Approximate values from a learned model for possibly hypothetical materials (not calculations).

[ML-DFT (r2SCAN)] TiN/Ge(110) Schottky contact: interfacial energy = 1.91 J m-2
[ML-DFT (r2SCAN)] Ir₃V deposited on a-ZrO₂ (remark: a learned potential made the glass): work of separation W_sep without relaxation = 2.50 J m-2
[ML-DFT (r2SCAN)] Bi2Cd2O7 (Fd-3m): estimated band gap = 0.00 eV
[ML-DFT (r2SCAN)] CuSe₂/ZnO(101̄0) Schottky contact: interfacial energy = 0.98 J m-2